Surrogate-model predictions

ZB GaAs, single As atom replacing Ga in the first coordination shell of substitutional Li on the Ga site
functional: estimated HSE06
binding energy for As_Ga(+2) + Li_Ga(-2) → As_Ga–Li_Ga(0): 1.25 eV

monoclinic HfO2 in P21/c, In_Hf-O_i complex
functional: estimated HSE06
fixed-charge binding energy (q = -1): 0.18 eV

wurtzite GaN, nearest-neighbour pair of the Y_Ga substitutional defect and La occupying one Ga site
functional: estimated HSE06
binding energy of the 0 complex: -0.05 eV

bixbyite In2O3 in Ia-3, vacant In site next to a Li interstitial
functional: surrogate HSE06
defect-pair binding energy for v_In(0) + Li_i(+1) → v_In–Li_i(+1): 0.95 eV

4H-carborundum, vanadium-for-silicon substitution neighboring a beryllium-for-carbon substitution
functional: surrogate HSE06 hybrid DFT
binding energy Eb (neutral pair from neutral constituents, isolated defects minus complex): 1.84 eV

InGaZnO4 in P2/m, empty In lattice site in the first coordination shell of La substituting for In, an ordered alloy
functional: estimated HSE06
binding energy of the complex formed via La_In(0) + v_In(0) → La_In–v_In(0): 0.57 eV

wurtzite AlN, S_N substitution paired with Sn in place of one Al atom
functional: surrogate HSE06
binding energy with the Fermi level at the conduction band's bottom: 1 eV

BN in F-43m, Ca on B's site next to Mg on B's site
functional: ML-HSE06
binding energy associated with Ca_B(0) + Mg_B(0) → Ca_B–Mg_B(0): 1.4 eV

θ-Al2O3 in C2/m, Ca_Al-Na_i complex
functional: ML-estimated HSE06
binding energy for all-neutral constituents: 6.43 eV

m-ZrO2, La_Zr-V_Zr pair
functional: estimated HSE06
E_B (neutral): 1.32 eV

silicon, Cr_i-Li_i complex
functional: ML-HSE06
charge-conserving binding energy for Cr_i(+1) + Li_i(+1) → Cr_i–Li_i(+2): -0.17 eV

quartz (SiO2) in P3221, complex of a F_O substitution and a K_i interstitial
functional: ML-estimated HSE06
neutral binding energy: 4.34 eV